Approximate values: calculated results with some random noise added.

The approximate r²SCAN+rVV10 with HSE06 band edges prediction for the VBO (film relative to the substrate) of orthorhombic Ta3N5(110) on α-B6O(01-12) is about 0.0 eV.
Question: For substitutional P on Ge site 4, coordinated by 1 Ti, 1 Ge and 3 Si, in atomic layer 3 of the Si0.5Ge0.5/amorphous Ti0.33(Si,Ge)0.67 interface (sample 4), what is the electron Schottky barrier shift ΔφBn in approximate r²SCAN (VASP, relaxed)? Answer: about -0.34 eV.
Within approximate r²SCAN+rVV10, the interfacial work of separation for TaN(10−10) (tungsten carbide type) covered by Rh(111) (remark: this method failed its lab check) comes to about 3.29 J/m².
At the approximate r²SCAN+rVV10 with HSE06 band edges level, the CBO (top layer relative to the bottom layer) for the SnS/BiClTe vdW heterojunction is about 1.25 eV.
The ΔE_seg (Si0.25Ge0.75 bulk → interface) that approximate r2SCAN meta-GGA assigns to the Br interstitial at the interface between the Ge layer and the underlying Si0.25Ge0.75(001) (1.59×10¹⁴ per cm²) (remark: the alloy is an ordered stand-in) is -0.17 eV.
